These notes report only estimates from a machine-learned model of what the named methods would give, not calculations or measurements. Some random noise has been added.

The ML-r2SCAN value of the dopant segregation energy for interstitial C where a-Ta$_{0.9}$Nb$_{0.1}$O$_{2.5}$ meets Si(001) (remark: an idealized interface; a learned potential made the glass) is -0.22 eV.
Going by ML-r2SCAN, the segregation energy for the Ta interstitial where FeCo$_{2}$Si meets Si(110) (remark: an idealized interface) should be -3.1 eV.
ML-r2SCAN predicts the dopant segregation energy for one H atom in an interstitial position at the junction of Nb$_{5}$Si$_{3}$ (relaxed from COD 1528784) and SiGe(001) (remark: an idealized interface) to be -1.6 eV.
Entry for interstitial H at an interface site in the Pb/SiGe(110) stack (remark: an idealized interface): ML-r2SCAN energy of segregation (dopant at the optimal interface site minus dopant in the semiconductor) = about -1.4 eV.
Q: What is the ML-r2SCAN interface segregation energy (lowest-energy interface site minus semiconductor bulk site) for the Ta$_{2}$Si/Si(001) heterointerface hosting Sn on a host lattice site (remark: an idealized interface)? A: -0.1 eV.
For the Ga/SiGe(001) heterointerface hosting one Hf atom in an interstitial position (remark: an idealized interface), the ML-r2SCAN interface segregation energy (lowest-energy interface site minus semiconductor bulk site) is -2.8 eV.
The short answer is that the ML-r2SCAN solute segregation energy (energy with the dopant at its preferred interface site less that with it in the semiconductor) for a single Mg atom replacing Si sitting between the NbGe$_{2}$ (CrSi2 type) film and the Si(001) surface (remark: an idealized interface) is -2.7 eV.
With exchange and correlation described by ML-r2SCAN, the solute segregation energy (energy with the dopant at its preferred interface site less that with it in the semiconductor) for Fe at an interstitial site at an interface site in the Al/Ge(001) stack (remark: an idealized interface) is about -4.1 eV.
In ML-r2SCAN, the segregation energy (dopant energy at the best interface site minus that inside the semiconductor) associated with the Cl interstitial located at the Si(110)/Mo boundary (remark: an idealized interface) is -1.9 eV.
Evaluating the dopant segregation energy (best interface site relative to the semiconductor interior, negative if the interface is preferred) for Zn occupying one Si site placed at the a-Al$_{2}$O$_{3}$-on-Si(001) interface (remark: an idealized interface; a learned potential made the glass) with ML-r2SCAN gives -0.09 eV.
Our ML-r2SCAN estimate of the segregation energy (best interface site versus semiconductor bulk, negative values favour pile-up) for an extra Sc atom between lattice sites at the a-Ga$_{2}$O$_{3}$/Si(001) interface (remark: an idealized interface; a learned potential made the glass) is -4.20 eV.
We report the ML-r2SCAN segregation energy per atom (most stable interface position minus a position inside the semiconductor) for the Cr_i defect placed at the Ti$_{2}$Cu$_{3}$-on-Si(001) interface (remark: an idealized interface) as -3.3 eV.
Next is an interface between Mo$_{3}$Ge (A15) and Si(110) containing an extra Li atom between lattice sites (remark: an idealized interface), where ML-r2SCAN puts the interfacial segregation energy (energy at the preferred interface site, taking the semiconductor interior as zero) at -0.4 eV.
The ML-r2SCAN result for the dopant segregation energy of the In/Ge(110) interface with a substitutional Bi atom (remark: an idealized interface) is about -1.9 eV.
Going by ML-r2SCAN, the bulk-to-interface segregation energy for a-Ga$_{0.9}$Al$_{0.1}$O$_{1.5}$ on Si(001) with one Bi atom in place of a host Si atom at the interface (remark: an idealized interface; a learned potential made the glass) should be -0.88 eV.
The entry for N substituting for Si at the boundary between SiGe(110) and a film of Hf$_{5}$Ge$_{3}$ (Mn5Si3 type) (remark: an idealized interface) records the ML-r2SCAN best-site segregation energy (interface minus semiconductor interior) as -4.72 eV.
